Estimated by a model fitted to DFT

## bulk 2H-MoS2, Y_Mo substitutional defect next to one N atom in an interstitial position
ML-estimated HSE06 results
remark: shallow levels aren't counted
ε(-1/-2) above the valence band maximum: 1.18 eV

## zinc-blende GaAs, gallium vacancy beside a selenium atom occupying an arsenic site
estimated HSE06 results
remark: shallow levels aren't counted
ε(0/-1) above the valence band maximum: 0.23 eV

## C-type Sc2O3, Ni in place of one Sc atom paired with a H_i interstitial
estimated HSE06 results
remark: shallow levels aren't counted
(+2/+1) level measured from the valence band maximum: 0.59 eV

## polar orthorhombic HfO2, interstitial N beside a S atom occupying an O site
estimated HSE06 results
remark: shallow levels aren't counted
energy of the -2/-3 transition above the valence band top: 5.83 eV

## rutile SnO2 (P42/mnm), Ta_Sn-Ti_Sn pair
estimated HSE06 results
remark: shallow levels aren't counted
energy of the +2/+1 transition above the valence band top: 0.08 eV

## β-Si3N4, Mg on Si's site next to interstitial Mn
ML-HSE06 results
remark: shallow levels aren't counted
ε(-1/-2) above the valence band maximum: 4.54 eV

## monoclinic ZrO2, substitutional Ta on the Zr sublattice beside O on the Zr site
surrogate HSE06 results
remark: shallow levels aren't counted
+3/+2 charge-state transition energy above the VBM: 0.88 eV

## bixbyite In2O3 (Ia-3), W on In's site next to interstitial Cu
estimated HSE06 results
remark: shallow levels aren't counted
energy of the +5/+4 transition above the valence band top: 0.52 eV

## cuprite Cu2O, Al_Cu-O_Cu pair
ML-predicted HSE06 results
remark: shallow levels aren't counted
transition level above valence band (+1/0): 1.38 eV

## rhombohedral LaAlO3 (R-3c), Hf_Al-C_i pair
ML-predicted HSE06 results
remark: shallow levels aren't counted
energy of the +5/+2 transition above the valence band top: 2.09 eV

## Hf0.5Zr0.5O2 in hafnia's polar orthorhombic form, with Hf and Zr in alternate (001) planes, S at a site normally held by O next to the Zn_Zr substitutional defect
estimated HSE06 results
remark: shallow levels aren't counted
(-2/-4) level measured from the valence band maximum: 5.5 eV

## cubic BN, single Be atom replacing B paired with I substituting for N at nearest-neighbour distance
ML-HSE06 results
remark: shallow levels aren't counted
transition level for +1/-1 relative to the VBM: 5.51 eV

## CaF2 (Fm-3m), extra, interstitial nickel atom beside an extra, interstitial lithium atom
ML-estimated HSE06 results
remark: shallow levels aren't counted
+1/0 level relative to the VBM: 8.08 eV

## α-quartz SiO2, H_i interstitial beside the oxygen vacancy
ML-HSE06 results
remark: shallow levels aren't counted
ε(0/-1) − E_V: 5.58 eV

## α-Al2O3, nearest-neighbour pair of substitutional C on the O site and a single Se atom replacing O
ML-HSE06 results
remark: shallow levels aren't counted
(+4/+3) level measured from the valence band maximum: 1.8 eV

## InGaZnO4 (P2/m), complex of Mg in place of one In atom and Sr substituting for In, an ordered alloy
ML-estimated HSE06 results
remark: shallow levels aren't counted
location of ε(0/-1) above the valence band edge: 0.68 eV

## wurtzite BeO (P63mc), C substituting for Be next to Sr substituting for Be
ML-estimated HSE06 results
remark: shallow levels aren't counted
transition level above valence band (+2/0): 5.05 eV

## zinc-blende GaP, Mg-on-Ga substitution and the F_P substitutional defect side by side
surrogate HSE06 results
remark: shallow levels aren't counted
transition level for 0/-1 relative to the VBM: 1.47 eV

## β-Ga2O3, W on the Ga site beside Te in place of one O atom
ML-HSE06 results
remark: shallow levels aren't counted
E(+3/+2) − E_VBM: 1.84 eV

## wurtzite AlN, nearest-neighbour pair of a single Sn atom replacing Al and Zr substituting for Al
ML-estimated HSE06 results
remark: shallow levels aren't counted
+2/0 ionization level above the VBM: 3.65 eV

## cubic Y2O3, Be on Y's site next to P on Y's site
ML-HSE06 results
remark: shallow levels aren't counted
+1/-1 level relative to the VBM: 3.94 eV

## Si2N2O (Cmc21), N at a site normally held by O immediately neighbouring Be on the Si sublattice
ML-estimated HSE06 results
remark: shallow levels aren't counted
+2/+1 thermodynamic level (from VBM): 0.56 eV

## hexagonal La2O3, C_La substitution paired with an Y_La substitution
ML-predicted HSE06 results
remark: shallow levels aren't counted
energy of the +2/+1 transition above the valence band top: 0.68 eV

## ceria (CeO2) (Fm-3m), nearest-neighbor pair of a La_Ce substitution and germanium substituting for cerium
estimated HSE06 results
remark: shallow levels aren't counted
position of the -1/-3 level above the VBM: 3.21 eV

## quartz-type GeO2, S_O-Mn_i pair
surrogate HSE06 results
remark: shallow levels aren't counted
+1/0 thermodynamic level (from VBM): 4.3 eV

## hexagonal GaN, 1NN complex of the Cu interstitial with a single Y atom replacing Ga
ML-estimated HSE06 results
remark: shallow levels aren't counted
+2/+1 thermodynamic level (from VBM): 0.59 eV

## anatase (TiO2), B_Ti-Co_i pair
ML-estimated HSE06 results
remark: shallow levels aren't counted
+3/+2 level, VBM-referenced: 0.69 eV

## 3C-SiC (F-43m), Ti on Si's site next to vanadium (V, which isn't a vacancy) on Si's site
ML-estimated hybrid DFT (HSE06) results
remark: shallow levels aren't counted
ε(+/0) − Ev: 1.06 eV

## HfSiO4 (I41/amd), Ge replacing a Si atom paired with Sb on the Hf site
ML-HSE06 results
remark: shallow levels aren't counted
-3/-4 ionization level above the VBM: 7.24 eV

## bulk 2H-WSe2, substitutional La on the W sublattice paired with a Be interstitial
ML-predicted HSE06 results
remark: shallow levels aren't counted
energy of the 0/-1 transition above the valence band top: 1.11 eV

## wurtzite ZnO, P on Zn's site next to a vacancy of O
ML-estimated HSE06 results
remark: shallow levels aren't counted
+5/+3 level relative to the VBM: 0.61 eV

## rock-salt MgO, As on Mg's site next to Sr on Mg's site
ML-estimated HSE06 results
remark: shallow levels aren't counted
+2/+1 ionization level above the VBM: 2.48 eV